formula; symmetry; case; theory; remark; result
junction between Zn₀.₅Mg₀.₅S₀.₀₆₂₅Se₀.₉₃₇₅ and In₀.₁₂₅Al₀.₇₅Ga₀.₁₂₅As₀.₆₂₅Sb₀.₃₇₅, (001) orientation, at the in-plane lattice constant of GaAs; -; -; ML-HSE06 + spin-orbit coupling; this method failed a lab check; hole barrier from the first layer into the second -1.73 eV
film of Pd(001) on trigonal boria-type B₂O₃(011̄1); -; -; ML-r²SCAN+rVV10; this method failed a lab check; work of separation 0.51 J/m²
Al₂MgCaLiSbTe₄; P1; -; ML-r²SCAN+rVV10; -; energy of formation -0.90 eV per atom
VScMgO₄; C2/m; migration of the Mg vacancy, ion charge: 3, path: the easiest; ML-r²SCAN on a learned potential's paths; -; migration barrier 0.98 eV
K9Sr2Bi3I2Br22; Cm; -; ML-r²SCAN+rVV10; -; energy of formation -1.57 eV per atom
ZnPoO₃; P1̄; -; ML-HSE06; -; predicted band gap 3.91 eV
HgInAsTe; R3m; interstitial Ag; an ML model of the study of a defect (r²SCAN+rVV10, against HSE06's band edges); further charges may be stable; defect's formation energy in mid-gap, under the growth that favours it 0.53 eV
4H-SiC/amorphous Hf₂Tm₂S₇ interface; -; -; ML-r²SCAN with hybrid band edges; "a learned potential made the glass; this method failed a lab check; 4f levels left out"; electron barrier 0.12 eV
TaMg₂Li₃N₄; C2/c; -; ML-r²SCAN; -; electronic permittivity by r2SCAN 4.67
TmSbO₄; P1̄; calculated at 300 K; ML-r²SCAN; -; isotopically pure lattice thermal conductivity 5.2 W/(m K)
La2P3N7; C2/c; -; ML-r²SCAN; -; predicted band gap 3.22 eV
NiLaAsO; P4/nmm; (102) surface plane; ML-r²SCAN; -; surface energy 0.82 J/m²
W₂Ru₃Ni₄; P4̄; (110) surface plane; ML-r²SCAN; -; work function 4.66 eV
W₂ScTlO₈; C2/c; -; ML-r²SCAN; -; static permittivity 22.0
Cu; P63/mmc; dilute Nb solute; ML-r²SCAN; -; heat of solution from its element 1.28 eV
In₅La₂Ge₂; P4/mmm; (113) surface plane; ML-r²SCAN; -; work function 3.75 eV
ZrNi2Ga on 4H-SiC(0001); -; -; ML-r²SCAN; -; interface energy 1.39 J/m²
Zr₂BaO₅; Pnma; calculated at 300 K; ML-r²SCAN; -; isotopically pure lattice thermal conductivity 3.6 W/(m K)
Al₃Si₄Sb₃; P1; (101̄) surface plane; ML-r²SCAN; -; ionization potential 4.89 eV
Se₂O₃F₂; P1̄; H in an interstitial position; ML-r²SCAN+rVV10 with HSE06 band edges; further charges may be stable; transition level above valence band (+1/0) 3.00 eV
Sn₄Be₃Cs₂TeSe₁₁; Pm; vacancy on the Se sublattice; ML-r²SCAN+rVV10 with HSE06 band edges; further charges may be stable; transition level above valence band (+1/0) 0.47 eV
VPd4Ni; P4/mmm; -; ML-r²SCAN; -; shear modulus 69 GPa
amorphous In80Hf20 oxynitride with 27% N; -; -; ML-r²SCAN with HSE06's shift; "a learned potential made the glass; this method failed a lab check"; predicted Tauc gap 2.15 eV
ErRu2Si2; I4/mmm; -; ML-r²SCAN; -; bulk modulus 165 GPa
junction between In₀.₁₈₇₅Ga₀.₈₁₂₅As₀.₅₆₂₅P₀.₄₃₇₅ and In₀.₄₃₇₅Al₀.₅₆₂₅As₀.₄₃₇₅P₀.₅₆₂₅, (001) orientation, at the in-plane lattice constant of Al₀.₃₇₅Ga₀.₆₂₅P; -; -; ML-HSE06 + spin-orbit coupling; this method failed a lab check; electron barrier from the first layer into the second -0.34 eV
amorphous La32S33Te35; -; -; ML-r²SCAN+rVV10; a learned potential made the glass; Young's modulus 38.2 GPa
Al₃Y₆LiSe₁₄; P3; (112̄6) surface plane; ML-RPBE; -; adsorption energy of O by RPBE 0.06 eV
HfPtO₄; P2/c; -; ML-r²SCAN, quasi-harmonic to first order; -; mean linear thermal expansion at 300 K by r2SCAN 3.2 10⁻⁶/K
melt-quenched amorphous Te-Ge-Si (32 at.% Ge and 29 at.% Si, balance Te); -; -; an ML model of a learned potential; -; density 4.60 g/cm³
As₂TeSe₂; P2₁/c; (010) surface plane; ML-r²SCAN; -; ionization potential 5.32 eV
film of Sn(100) on Ga₂O₃(010) (β-gallia type); -; -; ML-r²SCAN+rVV10 with HSE06 band edges; -; electron barrier 0.98 eV
ZnSc2O4; Fd-3m; -; ML-r²SCAN; -; electronic permittivity 4.16